Calculated results with some random noise added

We ran approximate HSE06 on O on N's site next to Ti on Al's site in wurtzite AlN (P63mc) (remark: at or just beyond a band edge in HSE06) and found that its double acceptor level (-/2-) below Ec is -0.21 eV.